Task: estimate the ML-HSE06 with spin–orbit coupling result for Si0.8125Ge0.1875/Si0.5625Ge0.4375 on Si0.75Ge0.25(001) (remark: this method failed a lab check).
Answer: CBO (Si₀.₅₆₂₅Ge₀.₄₃₇₅ − Si₀.₈₁₂₅Ge₀.₁₈₇₅) 0.2 eV

Q: What does ML-r²SCAN+U give for Mg₂CoVO₆ [R3, #146]?
A: The estimated band gap Eg is 1.9 eV.

Q: What does ML-HSE06 with spin-orbit coupling give for AgScGeS₄ [I4̄, #82]?
A: The estimated band gap Eg is 3.1 eV.

Q: What does ML-DFT-r2SCAN give for Ir5CuAl4 [P-43m]?
A: The Drude plasma energy ħΩ_p is 4.9 eV.

Task: estimate the ML-PBEsol with spin–orbit coupling result for 1T-cobalt ditelluride.
Answer: electron-phonon resistivity at 300 K 25 μΩ·cm

Task: estimate the ML-DFT-r2SCAN result for Sr₃Al₂Ga₂₂Si₂Ir₄ [C2/m, #12].
Answer: formation energy -0.4 eV/atom

Task: estimate the ML-DFT-r2SCAN result for the Co host with Ge solute at T = 600 K.
Answer: grain boundary segregation free energy -0.3 eV

Task: estimate the ML-DFT-r2SCAN result for a neutral missing sulfur atom in AlTeS₂ [R3̄m, #166] (μ_S at the S-rich limit).
Answer: E_f 1.3 eV

Task: estimate the ML-DFT-r2SCAN result for Sr3In11 [Immm].
Answer: Drude plasma energy ħΩ_p 4.3 eV

Task: estimate the ML-DFT-r2SCAN result for a ScPdZn(101̄0) slab [P6̄2m, #189].
Answer: work function 3.7 eV

Q: What does ML-DFT-r2SCAN give for the V₃Sb–GaN(0001̄) interface?
A: The interfacial energy is 0.9 J m-2.

Q: What does ML-DFT-r2SCAN give for Ga₃Zr₂Pt₂ [R3̄m, #166]?
A: The bulk modulus K is 147 GPa.